Estimates for ideal, clean interfaces

Compound & Theory & Remark & Work of separation W_sep [J/m²] \\
\hline
Pm-3m NdCd(111) on Fm-3m Cu(111) & ML-estimated r2SCAN+rVV10 & - & 2.33 \\
Pm-3n Nb3Sn(111) on Fd-3m C(111) & ML-estimated r2SCAN+rVV10 & this method failed a lab check: work of separation & 4.9 \\
α-Tl(0001) on top of cubic HoTl(111) & ML-estimated r2SCAN+rVV10 & - & 1.36 \\
cubic GaP(111)A on top of trigonal BaMg2P2(0001) & ML-estimated r2SCAN+rVV10 & - & 1.15 \\
pyrochlore La2Sn2O7(100) on top of tetragonal SrMoO4(001) & ML-estimated r2SCAN+rVV10 & - & 1.16 \\
tetragonal Sn(101) on top of cubic CoAl(111) & ML-estimated r2SCAN+rVV10 & - & 3.41 \\
C2/m CoGe(001) on Pm-3m LuPd(110) & ML-estimated r2SCAN+rVV10 & - & 3.26 \\
R-3 Pd20Te7(01-12) on P63/mmc Be(10-11) & ML-estimated r2SCAN+rVV10 & - & 2.87 \\
orthorhombic BaCl2(100) on top of monoclinic TiS3(001) & ML-estimated r2SCAN+rVV10 & - & 0.22 \\
V(110) deposited on ruthenium diboride-structured RuB2(110) & ML-estimated r2SCAN+rVV10 & this method has passed no lab check, and failed one on pairs that react & 5.43 \\
B2 ThTe(110) on top of orthorhombic CaSnO3(001) & ML-estimated r2SCAN+rVV10 & this method failed a lab check: work of separation & 4.03 \\
trigonal La2O3(0001) on top of CrVO4-type InVO4(010) & ML-estimated r2SCAN+rVV10 & - & 0.85 \\
orthorhombic PtGe2(010) on top of cubic ScAs(100) & ML-estimated r2SCAN+rVV10 & - & 1.12 \\
body-centered cubic Li(110) on top of antifluorite K2S(110) & ML-estimated r2SCAN+rVV10 & this method failed a lab check: work of separation & 0.53 \\
tetragonal TiSb2(112) on top of tetragonal MnGa(001) & ML-estimated r2SCAN+rVV10 & - & 2.65 \\
cubic Si(111) on top of monoclinic Zn2V2O7(110) & ML-estimated r2SCAN+rVV10 & - & 1.97 \\
Ce(111) deposited on MoSi-ended A15-structured Mo3Si(001) & ML-estimated r2SCAN+rVV10 & this method has passed no lab check, and failed one on pairs that react & 3.18 \\
face-centered cubic Au(110) on top of cubic Rb2TeCl6(110) & ML-estimated r2SCAN+rVV10 & this method failed a lab check: work of separation & 0.34 \\
CoAl(110) deposited on scheelite-structured CaMoO4(112) & ML-estimated r2SCAN+rVV10 & this method failed a lab check: a work of adhesion's change between two substrates & 0.82 \\
rhombohedral SrSn2As2(0001) on top of cubic LaRu2(111) & ML-estimated r2SCAN+rVV10 & - & 1.48 \\
P4/mmm BaNb7O9(001) on P41212 SiO2(100) & ML-estimated r2SCAN+rVV10 & this method failed a lab check: work of separation & 2.34 \\
hexagonal TiB2(10-11) on top of tetragonal NbPd3(112) & ML-estimated r2SCAN+rVV10 & - & 3.63 \\
cubic Co2MnSi(110) on top of face-centered cubic Ac(100) & ML-estimated r2SCAN+rVV10 & - & 2.57 \\
cubic LuS(100) on top of orthorhombic ZrSi(111) & ML-estimated r2SCAN+rVV10 & - & 1.49 \\